Surrogate-model predictions for real and hypothetical materials (not simulated directly)

1. TlHBr [P-62m, #189]: ML-r²SCAN+rVV10 shifted to the HSE06 gap refractive index at 589 nm (along c) 2.21
2. stannous oxide [Pmn21, #31]: ML-r²SCAN+rVV10 shifted to the HSE06 gap refractive index at 589 nm (along c) 2.67
3. corundum-type Mg4Nb2O9: ML-r²SCAN+U shifted to the HSE06 gap refractive index at 589 nm (along c) 1.96
4. Sr3Ni2O6 [R-3c, #167]: ML-r²SCAN+U shifted to the HSE06 gap refractive index at 589 nm (along c) 2.43